Surrogate-model predictions

P-3m1 Ge2Sb2Te5(0001) on R-3m RbLaSe2(0001) was studied in estimated r2SCAN+rVV10, where its work of separation equals 0.25 J m⁻². Zr3GeO8 (001) covered by BAs (110) was studied in estimated r2SCAN+rVV10, where its work of separation equals 1.35 J m⁻². Within estimated r2SCAN+rVV10, MgAg (110) covered by LuRh2 (111) is found to have a work of separation of 3.11 J m⁻². MgGeAs2 (110) covered by CoAl (100) was studied in estimated r2SCAN+rVV10 (remark: this method failed a lab check: work of separation), where its work of separation equals 3.83 J m⁻². MnBi (10-10) covered by Ni2Ge (101) was studied in estimated r2SCAN+rVV10, where its work of separation equals 1.9 J m⁻². Ag (111) covered by Ti2N (110) was studied in estimated r2SCAN+rVV10, where its work of separation equals 2.64 J m⁻². RbErO2 (10-14) covered by NiSb (10-10) was studied in estimated r2SCAN+rVV10 (remark: this method failed a lab check: work of separation), where its work of separation equals 0.55 J m⁻². Within estimated r2SCAN+rVV10, Rh2P (110) covered by LaPt2 (110) is found to have a work of separation of 2.96 J m⁻². Within estimated r2SCAN+rVV10, InGaO3 (11-20) covered by LaCuO2 (01-12) is found to have a work of separation of 1.44 J m⁻². KNdTe2 (10-14) covered by V3B4 (001) was studied in estimated r2SCAN+rVV10 (remark: this method failed a lab check: work of separation), where its work of separation equals 1.54 J m⁻². Fm-3m Rb2PtCl6(110) on F-43m NbFeSb(110) was studied in estimated r2SCAN+rVV10, where its work of separation equals 1.39 J m⁻². LaH2 (111) covered by ZrGe (010) was studied in estimated r2SCAN+rVV10, where its work of separation equals 1.98 J m⁻².